Rough figures, taken from calculations and perturbed at random.

The approximate PBE0 result for the binding energy (positive if they attract) (P_Si(+1) + Y_Hf(-1) → P_Si–Y_Hf(0)) of P on Si's site next to Y on Hf's site in HfSiO4 (I41/amd) is 0.72 eV.
What does approximate r²SCAN give for the binding energy (positive if they attract) (Mg_Sc(-1) + Zr_Sc(+1) → Mg_Sc–Zr_Sc(0)) of the magnesium–zirconium complex (Mg_Sc–Zr_Sc) in cubic Sc2O3? 0.22 eV.
For the binding energy (positive if they attract) (Al_Zr(0) + Y_Hf(0) → Al_Zr–Y_Hf(0)) of the aluminum–yttrium complex (Al_Zr–Y_Hf) in HfZrO4 (Pc, an ordered alloy), approximate HSE yields about 1.2 eV.
What does approximate HSE give for the binding energy (positive if they attract) (Fermi level at mid-gap) of a nitrogen–silicon divacancy (V_N–V_Si) in sinoite (Si2N2O) (remark: v_N–v_Si(-2) can rearrange into a lower defect; v_N–v_Si can rearrange into a lower defect; v_N(0) can rearrange into a lower defect; v_N can rearrange into a lower defect; the host may rearrange around v_Si(-2); v_Si can rearrange into a lower defect)? 4.7 eV.
System: the carbon–titanium complex (C_N–Ti_Al) in AlN (remark: C_N–Ti_Al(+4) may not be converged; C_N(+5) may not be converged); functional: approximate HSE; binding energy (positive if they attract) (Fermi level at the valence band's top): about -1.2 eV.
If approximate HSE is used for the zinc–carbon complex (Zn_Si–C_i) in Si (remark: Zn_Si–C_i can rearrange into a lower defect), the resulting binding energy (positive if they attract) (Fermi level at the conduction band's bottom) is 1.21 eV.
For the tin–copper complex (Sn_Si–Cu_i) in alpha-quartz SiO2, the approximate r²SCAN binding energy (positive if they attract) (Sn_Si(0) + Cu_i(+2) → Sn_Si–Cu_i(+2)) is 0.5 eV.
Note that the approximate HSE binding energy (positive if they attract) (Fermi level at the conduction band's bottom) for the carbon–zinc complex (C_N–Zn_Al) in AlN is about -0.51 eV.
In the case of the carbon–hydrogen complex (C_O–H_i) in monoclinic HfO2, the binding energy (positive if they attract) (C_O(-2) + H_i(+1) → C_O–H_i(-1)) from approximate HSE is about 2.11 eV.
The table lists the approximate r²SCAN binding energy (positive if they attract) (v_N(0) + H_i(-1) → v_N–H_i(-1)) for the vacancy–hydrogen complex (V_N–H_i) in AlN as 1.43 eV.
Density functional theory with approximate r²SCAN puts the binding energy (positive if they attract) (Cl_Te(+1) + P_Te(-1) → Cl_Te–P_Te(0)) for the chlorine–phosphorus complex (Cl_Te–P_Te) in ZnTe at about 0.34 eV.
Our approximate HSE estimate of the binding energy (positive if they attract) (Fermi level at mid-gap) for F on O's site next to Ga on Sn's site in alpha-SnO (P4/nmm) is about 0.3 eV.
As for the strontium–tantalum complex (Sr_Hf–Ta_Hf) in monoclinic HfO2 (P2_1/c) (remark: the host may rearrange around Sr_Hf–Ta_Hf(+1); the host may rearrange around Sr_Hf(0)), the binding energy (positive if they attract) (Sr_Hf(0) + Ta_Hf(+1) → Sr_Hf–Ta_Hf(+1)) with approximate HSE comes out at -0.3 eV.
If approximate HSE is used for Ta on Sn's site next to Zn on Sn's site in rutile SnO2 (P42/mnm), the resulting binding energy (positive if they attract) (Ta_Sn(+1) + Zn_Sn(0) → Ta_Sn–Zn_Sn(+1)) is about 0.41 eV.
Checked the approximate HSE binding energy (positive if they attract) (Fermi level at mid-gap) for Cd on Ga's site next to Cd on Ga's site in zinc-blende GaP (F-43m) and got -0.1 eV.
